ScNi$_{2}$/H-terminated diamond(100) by ML-r²SCAN with HSE06 band edges (remark: this method failed a lab check) → E$_{c}$ − E$_{F}$ at the interface 3.80 eV
bilayer Au2Se3O10 by ML-r²SCAN+rVV10 (remark: this method failed a lab check) → separation energy per unit area 0.396 J/m²
YbSiO3 [Pm-3m] by ML-DFT (r2SCAN) → E$_{f}$ -3.04 eV/atom
orthorhombic perovskite-type SrSnO$_{3}$(001) covered by Pb(111) by ML-r²SCAN+rVV10 with HSE06 band edges → E$_{c}$ − E$_{F}$ at the interface 0.25 eV
Ir$_{8}$Cr$_{3}$ [No. 12], (112) surface plane by ML-r²SCAN+rVV10 → workfunction 5.22 eV
CoSiNiAg$_{4}$Pd$_{2}$ [No. 156] by ML-DFT-PBEsol → resistivity ρ at 300 K 8.9 μΩ cm
melt-quenched amorphous MgO-GeO$_{2}$ (molar ratio 55:45) by an ML model of a learned potential → dens. 3.45 g cm⁻³
C$_{14}$H$_{14}$CoO$_{7}$ [No. 186] by ML-r²SCAN+rVV10 → predicted VBM–CBM gap 1.65 eV
Ag(111) on CoSi2(111) (fluorite structure) by ML-r²SCAN+rVV10 (remark: this method failed a lab check) → interface separation energy 2.40 J/m²
Li2Mo4O13 [P-1] by ML-DFT (r2SCAN) → G 26.5 GPa
InTbLi$_{2}$Se$_{4}$ [No. 10] by ML-hybrid DFT (HSE06) (remark: 4f levels left out) → predicted VBM–CBM gap 1.28 eV
BeZn$_{2}$Se$_{3}$ [No. 36], substitutional N impurity at the Se site (NSe) by an ML model of the study of a defect (r²SCAN, against HSE06's band edges, with one trapped carrier's self-interaction removed) (remark: further charges may be stable) → defect formation energy (DFE) with E$_{F}$ at the center of the band gap, under defect-favoring growth conditions 1.62 eV